Calculated results with some random noise added

Crystal & Space group & Case & Functional & Remark & Result \\
\hline
monoclinic HfO2 & P21/c & interstitial F and Sr at a site normally held by Hf side by side & approximate HSE06 & Sr_Hf–F_i(-1) can rearrange into a lower defect; the host may rearrange around Sr_Hf–F_i(-1); Sr_Hf–F_i can rearrange into a lower defect & ε(-1/-3) measured down from the conduction band edge 3.45 eV \\
α-Al2O3 & - & vacancy left by a missing O atom and Zn substituting for Al on neighbouring sites & approximate HSE06 & - & energy gain upon Zn_Al(-1) + v_O(+1) → Zn_Al–v_O(0) 1.39 eV \\